Machine-learning estimates for materials that may not exist

ML-r2SCAN run on Sr3RuAl3Ge2 (space group P-62m, no. 189) (remark: probably metallic, and in good metals electrons carry most of the heat) finished: κ_L,min = 0.693 W/mK
ML-r2SCAN run on Ba3Ta2O7 (space group I4/mmm, no. 139) (remark: probably metallic, and in good metals electrons carry most of the heat) finished: κ_L,min = 1.02 W/mK
ML-r2SCAN run on Nb4GaAlC2 (space group P-6m2, no. 187) (remark: probably metallic, and in good metals electrons carry most of the heat) finished: κ_L,min = 1.41 W/mK
ML-r2SCAN run on SrCa2In2Ir (space group Cmcm, no. 63) (remark: probably metallic, and in good metals electrons carry most of the heat) finished: κ_L,min = 0.436 W/mK
ML-r2SCAN run on Hf3Zr6N (space group Cmc2_1, no. 36) (remark: probably metallic, and in good metals electrons carry most of the heat) finished: κ_L,min = 0.718 W/mK
ML-r2SCAN run on RuIr2Ge7 (space group I4/mmm, no. 139) (remark: probably metallic, and in good metals electrons carry most of the heat) finished: κ_L,min = 0.84 W/mK
ML-r2SCAN run on ScNiPt6 (space group P4/mmm, no. 123) (remark: probably metallic, and in good metals electrons carry most of the heat) finished: κ_L,min = 0.819 W/mK
ML-r2SCAN run on ThCu2In (space group Fm-3m) (remark: probably metallic, and in good metals electrons carry most of the heat) finished: κ_L,min = 0.606 W/mK
ML-r2SCAN run on CeMn2Ni3Ge9 (space group I4mm, no. 107) (remark: probably metallic, and in good metals electrons carry most of the heat) finished: κ_L,min = 0.88 W/mK
ML-r2SCAN run on Sc4IrC2Bi (space group P-6m2, no. 187) (remark: probably metallic, and in good metals electrons carry most of the heat) finished: κ_L,min = 0.91 W/mK
ML-r2SCAN+rVV10 run on Ca(SH)2 (space group Pnnm, no. 58) finished: κ_L,min = 0.801 W/mK
ML-r2SCAN run on KAsP2S6 (space group P-1, no. 2) finished: κ_L,min = 0.471 W/mK
ML-r2SCAN run on Ba5Al3 (space group P4/mmm, no. 123) (remark: probably metallic, and in good metals electrons carry most of the heat) finished: κ_L,min = 0.289 W/mK
ML-r2SCAN run on Ca2HfTe4 (space group Pbam, no. 55) finished: κ_L,min = 0.392 W/mK
ML-r2SCAN+rVV10 run on NaInGeSe4 (space group Pnma, no. 62) finished: κ_L,min = 0.393 W/mK
ML-r2SCAN run on Zr6Sn2O (space group P4/mnc, no. 128) (remark: probably metallic, and in good metals electrons carry most of the heat) finished: κ_L,min = 0.626 W/mK